Estimates, from a fitted model

# ML-estimated direct gap [electron volts]; ML-estimated mean atomic volume [Å³]; ML-estimated formation enthalpy [eV/atom]; ML-estimated bulk modulus [GPa]
GdAgTe2 | 1.27, 29.2, -1.0, 43.8
MgAl$_{2}$Tl$_{4}$Se$_{6}$ (magnesium aluminum thallium selenide) | 1.78, 27.3, -0.78, 25.5
Ga$_{0.94}$Fe$_{1.06}$O$_{3}$ (gallium iron oxide) | 2.73, 10.30, -2.0, 206
Mg$_{2}$SiS$_{4}$ | 4.37, 19.82, -1.4, 60
Cs$_{2}$AgLaBr$_{6}$ (cesium silver lanthanum bromide) | 4.31, 36.9, -1.9, 19.5
CoK6Na2O8W | 2.96, 17.29, -1.9, 44.1
MgInC$_{2}$ (magnesium indium carbide) | 2.48, 14.69, 0.32, 83
Pd$_{0.3}$Ni$_{2.7}$VSe$_{2}$S$_{2}$ | 0.69, 17.14, -0.58, 58
Cd$_{2}$C (cadmium carbide) | 0.98, 16.28, 0.58, 94
IrGe$_{3}$O$_{3}$ | 2.04, 14.55, -1.3, 105
Mo$_{0.9}$Ru$_{0.1}$WSe$_{4}$ (molybdenum ruthenium tungsten selenide) | 1.32, 20.2, -0.67, 47.6
GeS$_{0.46}$O$_{0.54}$ | 2.15, 18.61, -0.8, 33.6
EuAg2SiSe4 (I-42m) | 1.67, 24.6, -0.9, 44.9
Sn$_{0.9}$In$_{0.1}$S (tin indium sulfide) | 1.29, 24.7, -0.49, 33.4
KGdCdTe$_{3}$ (potassium gadolinium cadmium telluride) | 1.84, 34.4, -1.2, 22.4
K$_{2}$Na$_{3}$Pb intermetallic | 0.67, 39.0, -0.21, 11.5
Cu2SiO4 | 2.49, 10.56, -1.8, 96
H$_{5}$PbC$_{2}$SN$_{5.4}$O$_{0.6}$Cl | 3.78, 12.28, -0.10, 20.4
Cs2AgBiBr5.68Cl0.32 | 2.59, 36.0, -1.3, 23.6
Cd$_{2}$CsBr$_{5}$ (cadmium cesium bromide) | 4.18, 33.4, -1.3, 14.8
N0.99I0.01 | 7.28, 20.3, 0.21, 2.75
GeO | 3.17, 15.04, -1.4, 39.6
Dy$_{3}$Fe$_{3}$PdO$_{11}$ (dysprosium iron palladium oxide) | 1.90, 11.61, -2.5, 178
Rb$_{2}$AgBiBr$_{3.6}$I$_{2.4}$ | 2.39, 37.8, -1.1, 20.7
YInTeS$_{6}$ | 2.52, 23.6, -0.9, 39.5
Tl$_{9}$Ca$_{3}$V$_{5}$S$_{20}$ (thallium calcium vanadium sulfide) | 2.03, 25.4, -0.9, 28.4
Ge$_{0.26}$Si$_{0.74}$S | 2.17, 22.2, -0.58, 27.6
Sc2In3FeAgS9 | 1.35, 21.9, -1.1, 72
Rb$_{0.9}$K$_{0.1}$I (rubidium potassium iodide) | 5.46, 48.9, -1.7, 11.4
NiIr$_{2}$O$_{6}$ (nickel iridium oxide) | 0.54, 10.38, -0.9, 244
YbGa$_{2}$O$_{4}$ (ytterbium gallium oxide) | 3.02, 11.79, -2.8, 165
MgB$_{12}$ (magnesium boride) | 1.69, 7.66, -0.15, 200